Compound, Space group, Method, Total magnetic moment per atom [μB/atom]
CuAs3Pd12S22, No. 115, ML-r²SCAN, 0.000
Li2MnUO6, No. 146, ML-r²SCAN+U, 0.251